Neural-network predictions for known or invented materials (not simulated directly):

[ML-r2SCAN+rVV10] Cu2 O6 Se1 Ti1 (C2/c): formation energy per atom = -1.5 eV per atom
[ML-r2SCAN meta-GGA] C1 Ta1 V1 (P3m1): formation energy per atom = -0.6 eV per atom
[ML-r2SCAN meta-GGA] V4GaAsN2 (P-6m2): formation energy per atom = -0.8 eV per atom
[ML-r2SCAN meta-GGA] Ni3CrN4 (I-42m): formation energy per atom = 0.0 eV per atom